ML estimates for possibly hypothetical materials (not simulated directly):

With ML-r²SCAN+rVV10 with HSE06 band edges, we obtain for Ag(111) on LiF(001) (rock salt structure) an electron barrier of 6.25 eV.
Calculations on monoclinic Cs6HF5 [C2/m, No. 12] with ML-r2SCAN meta-GGA yield an electron effective mass of 0.88 electron masses.